Approximate values: calculated results with some random noise added.

For the segregation energy at the most favorable site of Ta with Mn in solid solution (400 K), approximate r²SCAN yields about -0.65 eV.
For reference, the approximate r²SCAN with HSE06 band edges Schottky barrier height for holes for ScNi2/BeTe(001) (remark: this method failed its lab check) is 0.9 eV.
In the case of In0.5Ga0.5P/In0.25Al0.75As0.75P0.25 on GaAs(001), the conduction band offset of In0.25Al0.75As0.75P0.25 with respect to In0.5Ga0.5P from approximate HSE06+SOC is about -0.05 eV.
As for Ge migration by the vacancy mechanism in NiSi (Pnma, orthorhombic, on Si's site, paired with a vacancy of Si), the upper-bound migration barrier for 3D percolation with approximate r²SCAN comes out at 1.94 eV.
Within approximate r²SCAN (VASP, relaxed), the n-SBH change for Ga substituting for Si on the film side of the interface between Si and amorphous Ti0.50Si0.50 (sample 3, site 1, coordinated by 4 Ti and 3 Si) comes to about 0.2 eV.
Our approximate r²SCAN+rVV10 estimate of the separation work for the P-6m2 WN(0001)/I4_1/amd SrCu2O2(100) interface (remark: this method failed a lab check: work of separation) is about 2.86 J m⁻².
Property: E(+1/+2) - E_VBM; system: a Ca dopant on a Hf site adjacent to a N dopant on an O site (CaHf–NO) in baddeleyite-type hafnium dioxide; approximate HSE value: 1.6 eV.
With approximate r²SCAN, the segregation energy at the most favorable site for Al with Ti in solid solution (600 K) is -0.44 eV.
For a Mo dopant on a W site adjacent to a P dopant on a Se site (MoW–PSe) in 2H-tungsten(IV) selenide (P6_3/mmc, No. 194), the association energy for Fermi level at the conduction band minimum (positive if bound) expected from approximate HSE is -0.42 eV.
